Please note that all values here are machine-learned estimates of the indicated method's results, not actual calculations or measurements. Some random noise has been added.

For Au(111) deposited over S at 2.6 atoms per nm² on rutile-type RuO2(110) (remark: this method has passed no lab check, and failed one on pairs that react), the work of separation (relaxed, with the impurity staying on whichever surface gives the lower energy) at the ML-predicted r2SCAN+rVV10 level of theory is 1.3 J/m2.
The work of separation (relaxed, with the impurity staying on whichever surface gives the lower energy) for the Cu(001)/CaF2(111) (fluorite structure) stack with 6.6 atoms/nm² of N between the layers (remark: not checked against measurements), according to ML-predicted r2SCAN, is 0.2 J/m2.
The ML-predicted r2SCAN+rVV10 value of the work of separation (relaxed separated slabs minus the joined interface, per unit area, with the impurity on its preferred side) for Ag(111) on rhenium diboride-type ReB2(11-20) with N at a dose of 1.3e15 cm^-2 where the two meet (remark: this method has passed no lab check, and failed one on pairs that react) is about 1.2 J/m².
Based on ML-predicted r2SCAN, the separation energy per unit area (after relaxation, impurity kept on the side that minimizes the energy) for a layer of Mo(110) on a substrate of Ni2Si(100) (Co2Si structure) with N at a coverage of 1.00 ML sandwiched between them (remark: not checked against measurements) is estimated at 1.3 J/m2.
The predicted relaxed work of adhesion for Co(0001) deposited over 8.6 H atoms per square nanometre on La2SiO5(100) (X1 oxyorthosilicate structure) (remark: not checked against measurements), using ML-predicted r2SCAN, is 0.5 J/m².
For a system consisting of the W(110)/TaN-ended ε-Fe2N-type Ta2N(10-11) stack with 11.3 O atoms per square nanometre between the layers (remark: this method has passed no lab check, and failed one on pairs that react), the ML-predicted r2SCAN+rVV10 relaxed interfacial work of separation is about 2.4 J/m².
Turning to the interface between Al3Sc(111) and Al-ended 211 MAX-type V2AlC(0001) containing 0.92 ML of F (remark: this method has passed no lab check, and failed one on pairs that react), the ML-predicted r2SCAN+rVV10 interfacial work of separation (both surfaces relaxed, impurity retained by the one that binds it more strongly) amounts to about 1.1 J/m2.
In ML-predicted r2SCAN, the relaxed separation work associated with an overlayer of Al(111) on Ti-ended Ti5Si3(0001) (Mn5Si3 structure) with 2.1e14 Si atoms per square centimetre at the buried interface (remark: not checked against measurements) is about 2.5 J/m².
For Ru(0001)/BaO-ended cubic perovskite-type BaZrO3(001) with H impurities at 1.3e15 cm⁻² between film and substrate (remark: this method failed a lab check: a work of adhesion's change between two substrates), the relaxed separation work expected from ML-predicted r2SCAN+rVV10 is 1.0 J/m².
When the V(110)/rutile-type TiO2(100) interface after the addition of 3.7 atoms of Cl per square nanometre (remark: this method failed a lab check: a work of adhesion's change between two substrates) is treated with ML-predicted r2SCAN+rVV10, the interfacial work of separation (both surfaces relaxed, impurity retained by the one that binds it more strongly) is 1.8 J/m².
The entry for the Rh(111)/O-ended delafossite-type PdCoO2(0001) interface after the addition of 10.4 S atoms per square nanometre (remark: not checked against measurements) records the ML-predicted r2SCAN work of separation (relaxed separated slabs minus the joined interface, per unit area, with the impurity on its preferred side) as 0.1 J/m2.
In this work, the impurity-modified work of separation for an interface holding 1/3 ML of Al between Sn(100) and tetragonal zirconia-type ZrO2(001) (remark: not checked against measurements) at the ML-predicted r2SCAN level is about 0.6 J/m2.
The value we adopt for the ML-predicted r2SCAN relaxed work of separation of an interface holding H at 11.3 atoms per nm² between NiAl(110) and Al-ended 211 MAX-type Ti2AlC(0001) (remark: not checked against measurements) is 1.10 J/m2.
Next is an overlayer of Ru(0001) on BaO-ended cubic perovskite-type BaZrO3(001) with 8.5 Cr atoms per square nanometre at the buried interface (remark: not checked against measurements), where ML-predicted r2SCAN puts the relaxed interfacial work of separation at about 1.69 J/m2.
When the Ir(001)/β-gallia-type Ga2O3(100) interface after the addition of a sheet density of 1.4e14 N atoms per cm² (remark: not checked against measurements) is treated with ML-predicted r2SCAN, the relaxed separation work (lower of the values for leaving the impurity on the film or on the substrate) is about 0.4 J/m².
